ML-DFT (r2SCAN) predicts that Pd3S (#63) has a lightness (L*) of 76.
ML-DFT (r2SCAN) predicts that Zr2TaGa5 (#193) has a lightness (L*) of 77.
ML-DFT (r2SCAN) gives Y2Pd6Sb3 (P-62m) a lightness (L*) of 78.
ML-DFT (r2SCAN) gives Ca5Pt2Ga (I4/mcm) a lightness (L*) of 80.
ML-DFT (r2SCAN) gives Fe5Zn4Hf (#123) a lightness (L*) of 79.
ML-DFT (r2SCAN) predicts that N2Sc (I4/mmm) has a lightness (L*) of 74.
ML-DFT (r2SCAN) gives Tb2CoGa8 (P4/mmm) a lightness (L*) of 84.
ML-DFT (r2SCAN) predicts that Rh2TcInC (P4/mmm) has a lightness (L*) of 78.